Q: What does ML-r2SCAN meta-GGA give for Se in Al at 750 K?
A: The segregation free energy at grain boundaries (ΔF_seg) is -0.88 eV.